Estimates from a network trained on simulations

When the (100) facet of triclinic Zr$_{3}$Sc$_{2}$P$_{8}$O$_{24}$F$_{10}$ (space group P-1, triclinic) is calculated with ML-r²SCAN+rVV10, the ionisation energy is 8.36 eV.